monoclinic Be<sub>2</sub>N<sub>4</sub>SiSn (P2<sub>1</sub>/c, no. 14), indium replacing tin; ML-HSE06 (remark: further charges may be stable); (+/0) charge transition level above the VBM 0.11 eV
HfB<sub>2</sub> deposited on CdZnTe<sub>2</sub>(001); ML-r²SCAN with HSE06 band edges (remark: this method failed a lab check); Φ<sub>Bn</sub> 0.70 eV